ZnBeFe₂Si₂O₈ (R3) by ML-r²SCAN+U → hole mass 27.6 m₀
Tl7O2Br3 (I4/mmm) by ML-r²SCAN+rVV10 → hole mass 0.49 m₀
Y5O7(BrO3) (P21/c) by ML-r2SCAN meta-GGA → hole mass 5.8 m₀
Li₂SnSiTe₂S₂ (C2) by ML-r2SCAN meta-GGA → hole mass 0.60 m₀
SrPr₂O₄ (P3₁21) by ML-r2SCAN meta-GGA → hole mass 5.6 m₀
K₃TaAg₃B₃S₁₀ (C2) by ML-r2SCAN meta-GGA → hole mass 1.32 m₀
KLiF2 (C2/c) by ML-r2SCAN meta-GGA → hole mass 11.6 m₀
C₂H₁₈CoNi₂O₁₂S₂ (P1̄) by ML-r²SCAN+U+rVV10 → hole mass 15.9 m₀
CdSi₂VO₆ (R3) by ML-r²SCAN+U → hole mass 16.8 m₀
MnAlReO₇ (P1̄) by ML-r²SCAN+U → hole mass 8.4 m₀
KAlSnSb₂ (P3m1) by ML-HSE06 with spin-orbit coupling where it matters, averaged at 300 K, over all directions → ⟨m_h*⟩ (HSE06) 0.272 m₀
PbRu2O6 (P-31m) by ML-r2SCAN meta-GGA → hole mass 1.14 m₀